ML-r²SCAN gives amorphous Sb52Y30Al18 oxynitride with 34% N (remark: a learned potential made the glass) a formation energy per atom (ΔEf) of -1.9 eV/atom.
ML-r²SCAN gives Ba6Ge15H10C6N42 (P21/c, no. 14) a static εr of 10.